Compound & Space group & Case & Theory & Remark & Result \\
\hline
SrAs₂O₄ & #5 & - & ML-r2SCAN and r2SCAN+rVV10 & - & ionic permittivity 4.0 \\
Li₄ZrO₄ & #63 & fluorine-for-oxygen substitution (FO), Δμ at the growth limit of lowest defect ΔH_f & ML-r2SCAN with HSE06 band edges & further charges may be stable & formation energy in the +1 charge state with the Fermi level at the valence band maximum -3.5 eV \\
Cs₃NpS₄ & #13 & - & ML-r2SCAN+rVV10 & - & energy offset of the next same-spin conduction band 0.0 eV \\
Ni(SeH)Cl & #31 & - & ML-r2SCAN+rVV10 & - & average volume per atom 16 Å³ per atom \\